ML estimates for possibly hypothetical materials:

With ML-hybrid DFT (HSE06), we obtain for a vacant O site in double perovskite La$_2$ZnPtO$_6$ (remark: further charges may be stable) a transition level ε(+1/0) measured from the VBM of 1.05 eV.
With ML-r2SCAN+rVV10 with HSE06 band edges, we obtain for a Te self-interstitial in Y$_3$Hg$_2$Te$_8$As$_3$ in I4/mmm (remark: further charges may be stable) a transition level ε(+1/0) measured from the VBM of 0.38 eV.
Calculations on C at the P position in BP in P6$_3$mc with ML-r2SCAN with HSE06 band edges (remark: further charges may be stable) yield a transition level ε(+1/0) measured from the VBM of 0.01 eV.
Calculations on an interstitial Li atom in Mg$_3$WO$_6$ in R-3 with ML-hybrid DFT (HSE06) (remark: further charges may be stable) yield a transition level ε(+1/0) measured from the VBM of 3.91 eV.
With ML-hybrid DFT (HSE06), we obtain for Ho on Ga's site in BaGaF5 in P212121 (remark: further charges may be stable; 4f levels left out) a transition level ε(+1/0) measured from the VBM of 1.81 eV.
With ML-r2SCAN with HSE06 band edges, we obtain for Se on P's site in Ca3Si8P14 in P21/c (remark: further charges may be stable) a transition level ε(+1/0) measured from the VBM of 1.13 eV.
With ML-hybrid DFT (HSE06), we obtain for F on O's site in ScTaO4 in P2/c (remark: further charges may be stable) a transition level ε(+1/0) measured from the VBM of 4.86 eV.
With ML-hybrid DFT (HSE06), we obtain for Sn on Cu's site in Cu2HgSiTe4 in I-42m (remark: further charges may be stable) a transition level ε(+1/0) measured from the VBM of 0.83 eV.
Calculations on K at the O position in LaTa$_3$O$_9$ in C2/m with ML-hybrid DFT (HSE06) (remark: further charges may be stable) yield a transition level ε(+1/0) measured from the VBM of 3.69 eV.
With ML-hybrid DFT (HSE06), we obtain for a Sr self-interstitial in Sr$_2$Sn in Pnma (remark: further charges may be stable) a transition level ε(+1/0) measured from the VBM of 0.58 eV.
Calculations on a Ba self-interstitial in BaCaMg$_4$As$_4$ in I-4m2 with ML-r2SCAN+rVV10 with HSE06 band edges (remark: further charges may be stable) yield a transition level ε(+1/0) measured from the VBM of 1.55 eV.
With ML-hybrid DFT (HSE06), we obtain for a vacant P site in CdIn$_4$P$_4$Se in R3m (remark: further charges may be stable) a transition level ε(+1/0) measured from the VBM of 1.01 eV.